Estimates for ideal, clean interfaces

{"compound": "cerium(111) on hafnium oxide (−111) (baddeleyite structure)", "method": "ML-predicted r²SCAN+rVV10", "remark": "this method failed a lab check: a work of adhesion's change between two substrates", "ideal work of separation [J/m^2]": 1.91}
{"compound": "F-43m AlSb(110) on Imma Zn2SnO4(100) [spinel (110)]", "method": "ML-predicted r²SCAN+rVV10", "ideal work of separation [J/m^2]": 1.71}
{"compound": "niobium ditelluride (10-1)/cubic carbon(100)", "method": "ML-predicted r²SCAN+rVV10", "remark": "this method failed a lab check: work of separation", "ideal work of separation [J/m^2]": 1.33}
{"compound": "molybdenum digermanide (001)/platinum(110)", "method": "ML-predicted r²SCAN+rVV10", "ideal work of separation [J/m^2]": 4.23}